Learned estimates of DFT results for known or invented materials.

1. In3SnBi4 [C2/m]: ML-r²SCAN+rVV10 ε2 at 1 eV excluding the intraband (Drude) term 64
2. ScCoAgP [P2/m]: ML-r2SCAN ε2 at 1 eV excluding the intraband (Drude) term 30.7
3. SrLaSiAgAu5 [Cm]: ML-r2SCAN ε2 at 1 eV excluding the intraband (Drude) term 33.6
4. MgRhGa2 [P21/c]: ML-r2SCAN ε2 at 1 eV excluding the intraband (Drude) term 32.5
5. LaNi4Si [Cmcm]: ML-r2SCAN ε2 at 1 eV excluding the intraband (Drude) term 45.2
6. B2IrIn2 [C2/m]: ML-r2SCAN ε2 at 1 eV excluding the intraband (Drude) term 22.3
7. Ba8FAu2Ga [Cmmm]: ML-r2SCAN ε2 at 1 eV excluding the intraband (Drude) term 23.8
8. SnSe [Pm-3m]: ML-r²SCAN+rVV10 ε2 at 1 eV excluding the intraband (Drude) term 6.6
9. LaNiAgBr7 [P-6m2]: ML-r²SCAN+rVV10 ε2 at 1 eV excluding the intraband (Drude) term 3.61
10. Ta3Cu [Cmmm]: ML-r2SCAN ε2 at 1 eV excluding the intraband (Drude) term 46.3
11. TcZr4Pd5 [Pma2]: ML-r2SCAN ε2 at 1 eV excluding the intraband (Drude) term 39.3
12. Ag3Zn2In [P-3m1]: ML-r2SCAN ε2 at 1 eV excluding the intraband (Drude) term 14.4
13. Hf2TaNb2Pt [C2]: ML-r2SCAN ε2 at 1 eV excluding the intraband (Drude) term 51.8
14. LaCu6P2 [P4/mmm]: ML-r2SCAN ε2 at 1 eV excluding the intraband (Drude) term 24.8
15. Pt9Si2Sb [P4/mmm]: ML-r2SCAN ε2 at 1 eV excluding the intraband (Drude) term 18.9
16. ZnMg [R-3m]: ML-r2SCAN ε2 at 1 eV excluding the intraband (Drude) term 58
17. Sc2Pd2Mg [Immm]: ML-r2SCAN ε2 at 1 eV excluding the intraband (Drude) term 29.5
18. CrPtAl2 [P4/mmm]: ML-r2SCAN ε2 at 1 eV excluding the intraband (Drude) term 19.9
19. CaAl2 [P63/mmc]: ML-r2SCAN ε2 at 1 eV excluding the intraband (Drude) term 38.6
20. La2Pd3Pt2 [C2/m]: ML-r2SCAN ε2 at 1 eV excluding the intraband (Drude) term 26.7
21. Y2CoCu2Pt3 [Fmm2]: ML-r2SCAN ε2 at 1 eV excluding the intraband (Drude) term 40.2
22. Sc4PPd3Rh4 [P4/nmm]: ML-r2SCAN ε2 at 1 eV excluding the intraband (Drude) term 30.8
23. YMg6Ni6 [R3m]: ML-r2SCAN ε2 at 1 eV excluding the intraband (Drude) term 37.5
24. LaCaAgZn [Amm2]: ML-r2SCAN ε2 at 1 eV excluding the intraband (Drude) term 37.6